# ML estimates for real and hypothetical materials (not calculations)

formula & space group & theory & result \\
\hline
Cd$_{2}$Rb$_{2}$BrCl$_{4}$F & P4$_{2}$ & ML-r2SCAN+rVV10 & Young's modulus 36.3 GPa \\
In$_{5}$Y$_{2}$Ga$_{4}$ & P2/m & ML-r2SCAN & resistivity times mean free path 18.3 ×10⁻¹⁶ Ω m² \\